Note: every value here is a machine-learned estimate of the named method's result; none was calculated or measured. Some random noise has been added.

In the case of the vacancy–silver complex (V(As)–Ag(i)) in cubic AsGa, the binding energy for neutral defects (energy released on pairing) from ML-estimated HSE06 is about 2.6 eV.
In this work, the pair binding energy (isolated defects minus complex) for neutral pair from neutral constituents for C on O's site next to interstitial Sc in ZrSiO4 (I41/amd) at the ML-estimated HSE06 level is 5.7 eV.
The value we adopt for the ML-estimated HSE06 binding energy (positive if they attract) (between neutral defects) of a complex of substitutional Ag on the Si site and S in an interstitial position (Ag_Si–S_i) in zircon-type HfSiO4 is 5.2 eV.
Based on ML-estimated HSE06, the binding energy (positive if bound) for neutral defects for the H–Pd complex (H_{O}–Pd_{i}) in cuprite Cu2O is estimated at 2.0 eV.
If you need the pairing energy (isolated neutral defects minus neutral pair, positive if bound) for O occupying one Se site paired with one W atom in place of a host Mo atom at nearest-neighbour distance in 1L-MoSe2, ML-estimated HSE06 gives 0.2 eV.
ML-estimated HSE06 binding energy (positive if they attract) (between neutral defects) for a P–Na defect pair (P_Sb–Na_i) in zinc-blende GaSb: about 0.6 eV.
Note that the ML-estimated HSE06 binding energy Eb (neutral defects, energy cost of separating the pair) for a vacancy of O next to Au on Zn's site in wurtzite ZnO (P63mc) is 3.1 eV.
The pair binding energy (energy cost of separating the pair) for neutral pair from neutral constituents for the complex formed by O-site As and O-site Sb (As_O–Sb_O) in tetragonal germanium(IV) oxide, according to ML-estimated HSE06, is 0.5 eV.
[ML-estimated HSE06] The pair binding energy for neutral pair from neutral constituents (> 0 is attractive) for interstitial Ru next to interstitial S in anatase TiO2 (I41/amd) is about 2.64 eV.
